Estimated by a model fitted to DFT

* indium monophosphide (InP), Na interstitial adjacent to a P-on-In antisite ($\mathrm{Na_{i}}$–$\mathrm{P_{In}}$): ML-HSE E$_b$ (energy cost of separating the pair) for ($\mathrm{P_{In}}$-$\mathrm{Na_{i}}$)[1+] formed from $\mathrm{P_{In}}$[0] + $\mathrm{Na_{i}}$[1+] 0.42 eV
* zinc monoxide (ZnO), missing Zn atom adjacent to Ca replacing Zn ($\mathrm{v_{Zn}}$–$\mathrm{Ca_{Zn}}$): surrogate HSE E$_b$ (energy cost of separating the pair) for ($\mathrm{Ca_{Zn}}$-$\mathrm{v_{Zn}}$)[0] formed from $\mathrm{Ca_{Zn}}$[0] + $\mathrm{v_{Zn}}$[0] 0.41 eV
* zinc telluride (ZnTe), migration of the $\mathrm{La_{Zn}}$–$\mathrm{v_{Zn}}$ pair, q = -1: estimated HSE migration barrier 1.7 eV
* carborundum (SiC) (space group P6$_3$mc, hexagonal), Cr interstitial migration, 4H, q = +3: ML-r²SCAN migration barrier 3.16 eV
* sapphire (aluminum(III) oxide), Li replacing Al adjacent to Ca replacing Al ($\mathrm{Li_{Al}}$–$\mathrm{Ca_{Al}}$): ML-predicted HSE E$_b$ (energy cost of separating the pair) for E$_F$ = E$_v$ + E$_g$/2 -0.82 eV
* monoclinic zirconium(IV) oxide, K replacing Zr adjacent to Cu replacing Zr ($\mathrm{K_{Zr}}$–$\mathrm{Cu_{Zr}}$): surrogate HSE E$_b$ (energy cost of separating the pair) for ($\mathrm{Cu_{Zr}}$-$\mathrm{K_{Zr}}$)[5-] formed from $\mathrm{Cu_{Zr}}$[2-] + $\mathrm{K_{Zr}}$[3-] -0.2 eV
* indium gallium zinc oxide (InGaZnO$_4$) (space group P2/m, monoclinic), N interstitial adjacent to Si replacing Zn ($\mathrm{N_{i}}$–$\mathrm{Si_{Zn}}$), ordered alloy structure: surrogate HSE (remark: shallow levels aren't counted) (2+/3+) defect level above the top of the valence band 0.78 eV
* gallium mononitride (GaN), N self-interstitial adjacent to a Be interstitial ($\mathrm{N_{i}}$–$\mathrm{Be_{i}}$): ML-HSE E$_b$ (energy cost of separating the pair) for ($\mathrm{Be_{i}}$-$\mathrm{N_{i}}$)[3+] formed from $\mathrm{Be_{i}}$[2+] + $\mathrm{N_{i}}$[1+] -0.85 eV
* tungsten(IV) selenide (WSe$_2$) (space group P6$_3$/mmc, hexagonal), Re interstitial migration, bulk 2H, q = +1: ML-estimated r²SCAN migration barrier 1.53 eV
* carbon (C) (space group Fd$\bar{3}$m, cubic), migration of the $\mathrm{Sr_{C}}$–$\mathrm{v_{C}}$ pair, diamond-cubic, q = 0: ML-predicted HSE migration barrier 9.07 eV
* bixbyite diindium trioxide (space group Ia$\bar{3}$, cubic), N replacing O adjacent to B replacing In ($\mathrm{N_{O}}$–$\mathrm{B_{In}}$): surrogate HSE E$_b$ (energy cost of separating the pair) for neutral defects 0.59 eV
* elemental silicon (Si), substitutional Fe dopant adjacent to a substitutional B dopant ($\mathrm{Fe_{Si}}$–$\mathrm{B_{Si}}$): ML-HSE E$_b$ (energy cost of separating the pair) for ($\mathrm{B_{Si}}$-$\mathrm{Fe_{Si}}$)[0] formed from $\mathrm{B_{Si}}$[1-] + $\mathrm{Fe_{Si}}$[1+] 0.51 eV
* baddeleyite-type hafnium(IV) oxide, Li interstitial adjacent to Ta replacing Hf ($\mathrm{Li_{i}}$–$\mathrm{Ta_{Hf}}$): estimated HSE (remark: shallow levels aren't counted) (1-/0) defect level above the top of the valence band 5.58 eV
* 2H-tungsten(IV) sulfide (space group P6$_3$/mmc, hexagonal), Zr replacing W adjacent to Mo replacing W ($\mathrm{Zr_{W}}$–$\mathrm{Mo_{W}}$): surrogate HSE (remark: shallow levels aren't counted) (1-/0) defect level below the bottom of the conduction band 1.35 eV
* aluminium nitride (AlN), Ag interstitial migration, q = 0: ML-estimated HSE migration barrier 0.63 eV
* h-boron nitride, In replacing B adjacent to Cl replacing N ($\mathrm{In_{B}}$–$\mathrm{Cl_{N}}$): estimated HSE E$_b$ (energy cost of separating the pair) for ($\mathrm{Cl_{N}}$-$\mathrm{In_{B}}$)[2+] formed from $\mathrm{Cl_{N}}$[2+] + $\mathrm{In_{B}}$[0] 1.06 eV
* hafnium zirconate (HfZrO$_4$) (space group Pc, monoclinic), Cu replacing Hf adjacent to C replacing O ($\mathrm{Cu_{Hf}}$–$\mathrm{C_{O}}$), ordered alloy structure: ML-HSE E$_b$ (energy cost of separating the pair) for ($\mathrm{C_{O}}$-$\mathrm{Cu_{Hf}}$)[5-] formed from $\mathrm{C_{O}}$[2-] + $\mathrm{Cu_{Hf}}$[3-] -0.69 eV
* β-Ga2O3 (space group C2/m), vacancy of Ga next to interstitial Li: ML-predicted HSE E$_b$ (energy cost of separating the pair) for ($\mathrm{v_{Ga}}$-$\mathrm{Li_{i}}$)[1+] formed from $\mathrm{v_{Ga}}$[0] + $\mathrm{Li_{i}}$[1+] 1.5 eV
* aluminium arsenide (AlAs), Si replacing Al adjacent to N replacing As ($\mathrm{Si_{Al}}$–$\mathrm{N_{As}}$): estimated HSE E$_b$ (energy cost of separating the pair) for neutral defects 0.18 eV
* anatase titanium(IV) oxide (space group I4$_1$/amd, tetragonal), Sn replacing Ti adjacent to S replacing O ($\mathrm{Sn_{Ti}}$–$\mathrm{S_{O}}$): ML-HSE (remark: shallow levels aren't counted) (0/2+) defect level above the top of the valence band 2.14 eV
* rutile SnO$_2$ (space group P4$_2$/mnm), defect pair of substitutional Sb on the Sn site and substitutional Re on the Sn site: ML-estimated HSE E$_b$ (energy cost of separating the pair) for p-type limit, E$_F$ = E$_v$ -1 eV
* disilicon dinitride oxide (Si$_2$N$_2$O) (space group Cmc2$_1$, orthorhombic), migration of the $\mathrm{C_{N}}$–$\mathrm{v_{N}}$ pair, orthorhombic, q = -2: ML-estimated r²SCAN migration barrier 4.48 eV
* GaAs (space group F-43m), C migration by the vacancy mechanism, zinc-blende, on As's site, paired with a vacancy of As, charge -2: ML-estimated r²SCAN migration barrier 2.71 eV
* zinc monoselenide (ZnSe), migration of the $\mathrm{Ge_{Zn}}$–$\mathrm{v_{Zn}}$ pair, q = -2: ML-estimated r²SCAN migration barrier 1.7 eV
* MoS2 (space group P63/mmc), H migration by the interstitial mechanism, bulk 2H, charge -1: ML-estimated HSE migration barrier 0.67 eV
* CoSi2 (space group Fm-3m), O migration by the vacancy mechanism, fluorite-type, on Si's site, paired with a vacancy of Si: ML-r²SCAN migration barrier 1.92 eV
* α-quartz silicon(IV) oxide, Be replacing Si adjacent to Ba replacing Si ($\mathrm{Be_{Si}}$–$\mathrm{Ba_{Si}}$): ML-HSE (remark: shallow levels aren't counted) (1+/2+) defect level below the bottom of the conduction band 7.39 eV
* zinc-blende SiGe (space group F$\bar{4}$3m, cubic), Sn replacing Ge adjacent to Bi replacing Ge ($\mathrm{Sn_{Ge}}$–$\mathrm{Bi_{Ge}}$), ordered alloy structure: estimated HSE E$_b$ (energy cost of separating the pair) for ($\mathrm{Bi_{Ge}}$-$\mathrm{Sn_{Ge}}$)[1+] formed from $\mathrm{Bi_{Ge}}$[1+] + $\mathrm{Sn_{Ge}}$[0] -0.03 eV
* gallium monophosphide (GaP), Cl interstitial adjacent to a missing P atom ($\mathrm{Cl_{i}}$–$\mathrm{v_{P}}$): ML-HSE E$_b$ (energy cost of separating the pair) for ($\mathrm{v_{P}}$-$\mathrm{Cl_{i}}$)[0] formed from $\mathrm{v_{P}}$[1+] + $\mathrm{Cl_{i}}$[1-] 2.28 eV
* rhombohedral lanthanum aluminium oxide (space group R$\bar{3}$c, rhombohedral), N replacing O adjacent to Ga replacing La ($\mathrm{N_{O}}$–$\mathrm{Ga_{La}}$): estimated HSE E$_b$ (energy cost of separating the pair) for p-type limit, E$_F$ = E$_v$ 1.3 eV
* CuAu-I ordered InGaAs$_2$, O replacing As adjacent to Ba replacing Ga ($\mathrm{O_{As}}$–$\mathrm{Ba_{Ga}}$), ordered alloy structure: ML-predicted HSE E$_b$ (energy cost of separating the pair) for ($\mathrm{Ba_{Ga}}$-$\mathrm{O_{As}}$)[1+] formed from $\mathrm{Ba_{Ga}}$[0] + $\mathrm{O_{As}}$[1+] 1.39 eV
* boron monoarsenide (BAs) (space group F$\bar{4}$3m, cubic), migration of the $\mathrm{Sr_{B}}$–$\mathrm{v_{B}}$ pair, zinc-blende, q = +2: estimated HSE migration barrier 3.85 eV